# Neural-network predictions for known or invented materials

[ML-r2SCAN+rVV10 and r2SCAN] SiSn6Ge6S22 (#9): maximum longitudinal piezoelectric modulus e = 0.48 C/m2
[ML-r²SCAN] Zr4GaGe (#124): first (lowest) plasmon energy = 16.8 eV